# Properties predicted by machine learning for possibly hypothetical materials (not simulated directly)

AlAsSb (Sb fraction 0.25)–InAlAs (In fraction 0.25) heterointerface on GaAs(001); ML-HSE06 with spin–orbit coupling (remark: this method failed a lab check); hole barrier from the first layer into the second: 0.3 eV
CdBe2Se3 in Fdd2; ML-r²SCAN+rVV10 (remark: without LO-TO splitting); highest zone-center phonon: 542 cm⁻¹
HgW2Se2S2 in P63/mmc, Hg migration by the interstitial mechanism, charge: 2, path: the easiest; ML-HSE06 on a learned potential's paths; migration barrier: 0.5 eV
P63mc BeO(10-10) on R-3m MgAl2Se4(0001); ML-r²SCAN+rVV10 with HSE06 band edges; valence offset (film less substrate): -3.1 eV
cubic BiRbLi$_{2}$Te$_{3}$ in P2$_{1}$3, No. 198, (110) surface plane; ML-r²SCAN+rVV10; ionization energy: 5.0 eV
Pa3NiPd2Au3 in P-62m; ML-r²SCAN; plasma frequency: 2.5 eV
TlZn3O(OH)4F3 in P1, (321) surface; ML-r²SCAN+rVV10; surface energy: 0.7 J/m²
RaReO4(103) in #88, from the bulk band edges; ML-r²SCAN+rVV10; ionization energy: 4.0 eV
hexagonal V in P6$_{3}$/mmc, No. 194, vanadium vacancy migration, path: the easiest; ML-r²SCAN on a learned potential's paths; migration barrier: 0.4 eV
a-SiO$_{2}$/a-HfO$_{2}$ interface with Rb–Sr oxide interlayer (cation ratio 75:25); ML-r²SCAN (remark: a learned potential made the glass; this method failed a lab check; the HfO2 is largely crystalline); threshold shift: -2.01 V
Ca0.5Pb0.5ZrO3/SrSnO3 on Ba0.5Pb0.5ZrO3(001); an ML model of a dielectric-dependent hybrid with spin–orbit coupling (remark: this method failed a lab check); hole barrier from the first layer into the second: 1.4 eV
hexagonal SnSc$_{2}$O$_{5}$ in P6$_{3}$/mmc, No. 194; ML-r²SCAN+rVV10; estimated band gap: 2.7 eV